Rough figures, taken from calculations and perturbed at random

formula  case  functional  (−2/−3) triple acceptor level above the valence band [eV]
baddeleyite-type HfO₂  pair made of a tungsten dopant on a hafnium site and a strontium dopant on a hafnium site  approximate HSE  5.54